ML-HSE06+SOC predicts that the interface of In0.6875Ga0.3125As0.5P0.5 with In0.6875Al0.3125As0.75Sb0.25 grown on InP(001) (remark: this method failed a lab check) has a hole barrier from the first layer into the second of -0.44 eV.
ML-HSE06+SOC gives In0.125Al0.375Ga0.5As/InP on GaAs(001) (remark: this method failed a lab check) a hole barrier from the first layer into the second of 0.15 eV.
ML-HSE06+SOC gives the interface of Al0.125Ga0.875As0.8125P0.1875 with InAlP (62.5% In) grown on Si0.25Ge0.75(110) (remark: this method failed a lab check) a hole barrier from the first layer into the second of 0.41 eV.
ML-HSE06+SOC predicts that GaAs0.4375P0.4375Sb0.125/AlAs0.3125P0.6875 on GaAs(110) (remark: this method failed a lab check) has a hole barrier from the first layer into the second of 0.81 eV.